Machine-learning estimates, not calculations

Im-3m Li(110) on I4/mmm Li2CN2(101); ML-r²SCAN+rVV10 (remark: this method failed a lab check: work of separation); work of separation 0.4 J m⁻²
tetragonal AgYTe2(101) deposited on trigonal Li2CeP2(0001); ML-r²SCAN+rVV10; work of separation 0.48 J m⁻²
cubic Ni3Ge(111) deposited on monoclinic MoO2(10-1); ML-r²SCAN+rVV10; work of separation 1.28 J m⁻²
cubic Ti2C(100) deposited on hexagonal Na3As(0001); ML-r²SCAN+rVV10 (remark: this method failed a lab check: work of separation); work of separation 1.2 J m⁻²
hexagonal Nb4AlC3(0001) deposited on cubic CoSi2(110); ML-r²SCAN+rVV10; work of separation 4.52 J m⁻²
orthorhombic ZrPtGe(100) deposited on B3 BeTe(110); ML-r²SCAN+rVV10 (remark: this method failed a lab check: work of separation); work of separation 1.79 J m⁻²
orthorhombic CoGe2(110) deposited on tetragonal TiH2(101); ML-r²SCAN+rVV10; work of separation 2.48 J m⁻²
rhombohedral HgIn(01-12) deposited on trigonal MgI2(0001); ML-r²SCAN+rVV10 (remark: this method failed a lab check: work of separation); work of separation 0.26 J m⁻²
Fm-3m Ca(110) on Cmc21 Cs2S3(010); ML-r²SCAN+rVV10 (remark: this method failed a lab check: work of separation); work of separation 0.84 J m⁻²
Im-3m Li(111) on P-3m1 Ba5Nb4O15(0001); ML-r²SCAN+rVV10 (remark: this method failed a lab check: work of separation); work of separation 1.45 J m⁻²
rhombohedral NaScO2(10-14) deposited on cubic Li2AgSb(100); ML-r²SCAN+rVV10; work of separation 0.9 J m⁻²
CsCl-type YAg(110) deposited on zircon TbVO4(110); ML-r²SCAN+rVV10 (remark: this method failed a lab check: work of separation); work of separation 1.93 J m⁻²
rhombohedral Bi4Se3(0001) deposited on rhombohedral Bi2Te3(0001); ML-r²SCAN+rVV10 (remark: this method failed a lab check: work of separation); work of separation 0.41 J m⁻²
hexagonal Si3N4(0001) deposited on hexagonal MgTe(10-10); ML-r²SCAN+rVV10; work of separation 1.62 J m⁻²
orthorhombic CoB(210) deposited on MgCu2-type NdPt2(100); ML-r²SCAN+rVV10; work of separation 3.37 J m⁻²
tetragonal TiAl3(112) deposited on anosovite-type Ta3N5(110); ML-r²SCAN+rVV10 (remark: this method failed a lab check: work of separation); work of separation 1.82 J m⁻²
fcc Cu(111) deposited on cubic ScPt3(100); ML-r²SCAN+rVV10; work of separation 3.66 J m⁻²
orthorhombic CaCl2(110) deposited on monoclinic VS4(11-1); ML-r²SCAN+rVV10; work of separation 0.3 J m⁻²
tetragonal MnGa(001) deposited on tetragonal TaAs(103); ML-r²SCAN+rVV10; work of separation 3.03 J m⁻²
MgCu2-type YNi2(100) deposited on tetragonal NbAs(001); ML-r²SCAN+rVV10; work of separation 4.1 J m⁻²
CaF2-type NiSi2(110) deposited on orthorhombic SiS2(010); ML-r²SCAN+rVV10 (remark: this method failed a lab check: work of separation); work of separation 0.24 J m⁻²
orthorhombic RuB2(001) deposited on hexagonal HfB2(10-11); ML-r²SCAN+rVV10; work of separation 3.76 J m⁻²
Fd-3m Fe3O4(110) on Fm-3m Cs2ZrCl6(110); ML-r²SCAN+rVV10 (remark: this method failed a lab check: work of separation); work of separation 0.45 J m⁻²
trigonal Ag2F(10-10) deposited on tetragonal SrNb4O6(001); ML-r²SCAN+rVV10; work of separation 2.15 J m⁻²